Surrogate-model predictions

Within surrogate HSE06, yttrium-site lutetium paired with yttrium-site boron in cubic yttrium oxide [No. 206] (remark: shallow levels aren't counted) is found to have a transition level ε(+/2+) measured from the VBM of 0.63 eV.
Titanium-site zirconium paired with titanium-site barium in rutile titanium dioxide [No. 136] was studied in ML-predicted HSE06 (remark: shallow levels aren't counted), where its transition level ε(2−/0) measured from the VBM equals 1.01 eV.
Gallium-site yttrium paired with gallium-site sodium in IGZO (InGaZnO4) [No. 10] (atomically ordered alloy) was studied in surrogate HSE06 (remark: shallow levels aren't counted), where its transition level ε(2−/−) measured from the VBM equals 1.1 eV.
Within ML-predicted HSE06, a cobalt interstitial defect paired with carbon-site zinc in 4H-silicon carbide is found to have an association energy for Zn(C)• + Co(i)•• ⇌ (Zn(C)-Co(i))••• (> 0 is attractive) of 0.57 eV.
Gallium-site titanium paired with gallium-site silicon in cubic gallium arsenide was studied in ML-HSE06, where its association energy for neutral pair from neutral constituents (> 0 is attractive) equals 0 eV.
Diffusion of gallium-site potassium via gallium vacancies in β-gallium oxide [No. 12] (net charge -5) was studied in ML-r2SCAN, where its migration barrier equals 2.29 eV.
A vacancy of O next to interstitial Mn in monoclinic HfO2 [P21/c] was studied in surrogate HSE06 (remark: shallow levels aren't counted), where its transition level ε(5+/6+) measured from the VBM equals 0.99 eV.
Within ML-r2SCAN, N(i) migration in wurtzite zinc oxide [No. 186] (triply negative) is found to have a migration barrier of 1.65 eV.
A fluorine interstitial defect paired with germanium-site zinc in zinc-blende SiGe [No. 216] (atomically ordered alloy) was studied in ML-estimated HSE06, where its association energy for E_F at midgap (> 0 is attractive) equals 0.73 eV.
Within ML-predicted HSE06, hafnium-site strontium paired with zirconium-site boron in HZO (HfZrO4) [No. 7] (atomically ordered alloy) (remark: shallow levels aren't counted) is found to have a transition level ε(3−/−) measured from the VBM of 1.88 eV.
Within ML-HSE06, Lu on B's site next to W on B's site in h-BN [P63/mmc] (remark: shallow levels aren't counted) is found to have a transition level ε(0/+) measured from the VBM of 3.63 eV.
Within estimated HSE06, aluminum-site silicon paired with aluminum-site barium in wurtzite aluminum nitride [No. 186] is found to have an association energy for Ba(Al)× + Si(Al)• ⇌ (Ba(Al)-Si(Al))• (> 0 is attractive) of 0.51 eV.